Estimates, from a fitted model

Columns: ML-estimated band gap energy [eV]; ML-estimated formation energy [eV/atom]; ML-estimated static dielectric constant
Ba1.6Sr0.4CoAg2Se2O2 | 1.49, -1.5, 18
Zn0.97Cd0.03S | 3.57, -1.0, 8
SiAg2Se3 | 1.86, -0.34, 10
MnBi0.95Sb0.05S2Cl | 1.63, -0.8, 30
Ni2SnPbO4 | 1.79, -1.2, 19
VAs0.2P0.8O4 | 1.75, -2.5, 9
WON | 0.83, -1.1, 23
Sm(AgS)3 | 1.77, -0.9, 16
Ca4B2N4O (space group No. 64) | 4.08, -1.7, 13
Rb2In2SiS6 | 3.24, -1.1, 9
rubidium triiodide | 1.69, -0.9, 6.6
Ba2InSbO6 | 3.08, -2.5, 18
Ag0.1025Cu1.9475Mn0.98Sn0.99Se4 (space group No. 121) | 1.21, -0.45, 12
Rb3InP2 | 1.25, -0.50, 10
Sr2Si0.9Ge0.1 | 1.09, -0.44, 24
Li2Al2GeS6 | 3.83, -1.2, 7.6
BaCsH3Pd0.49Pt0.51 | 2.35, -0.52, 11
Se4SnSrZn | 2.13, -1.1, 11
HoInS3 | 1.98, -1.5, 16
Ga1.3Fe0.7TeH2SO9 | 2.98, -1.5, 10
Gd1.2Y0.8O3 | 5.43, -3.8, 15
LiAlZn2Se4 | 3.34, -1.1, 8
HfSc5Cl8 | 0.62, -2.0, 10
Ce15K8N24.75Br0.25 | 1.70, -1.4, 21